Neural-network predictions for materials that may not exist

When Sm2Bi8WO18 (Aea2) is calculated with ML-r²SCAN shifted to the HSE06 gap, the birefringence at 589 nm is 0.043. When SrY2Si3O10 (#11) is calculated with ML-r²SCAN shifted to the HSE06 gap, the birefringence at 589 nm is 0.0244. We ran ML-r²SCAN shifted to the HSE06 gap on Er2(SO4)3 (#60) and found that its birefringence at 589 nm is 0.0053. We ran ML-r²SCAN shifted to the HSE06 gap on MgNaO2 (magnesium sodium oxide) (#65) and found that its birefringence at 589 nm is 0.156. When Rb3CuAgTePO4 (#31) is calculated with ML-r²SCAN shifted to the HSE06 gap, the birefringence at 589 nm is 0.29. We ran ML-r²SCAN shifted to the HSE06 gap on HfTiCo2Sb2 (Pm) and found that its birefringence at 589 nm is 0.057. When CaZnGa2F10 (P-1) is calculated with ML-r²SCAN shifted to the HSE06 gap, the birefringence at 589 nm is 0.0128. When Li2Zn3Si2 (R3m) is calculated with ML-r²SCAN shifted to the HSE06 gap, the birefringence at 589 nm is 0.240.